Machine-learning estimates, not calculations

A complex of the O vacancy and an extra, interstitial Cr atom in monoclinic HfO2 was studied in ML-predicted HSE06, where its pair binding energy at total charge -1 equals 1.36 eV.